# A fitted model's guesses for known or invented materials

At the ML-DFT-r2SCAN level, Al2Ba3O4S2 (space group No. 139) shows a stiffness matrix element C33 of 114 GPa.

At the ML-r2SCAN+U level, Ba3Cu6O14Pd2Y2 (space group No. 167) shows a stiffness matrix element C33 of 193 GPa.

According to ML-DFT-r2SCAN, Br4FIO4Sn2 (space group No. 160) has a stiffness matrix element C33 of 24 GPa.

At the ML-r2SCAN+rVV10 level, INbTe2 (space group No. 72) shows a stiffness matrix element C33 of 73 GPa.